Surrogate-model predictions

Q: What does ML-predicted HSE06 give for the Ag_Al-Ca_Al complex in α-Al2O3 (remark: shallow levels aren't counted)?
A: The location of ε(-1/-2) above the valence band edge is 1.92 eV.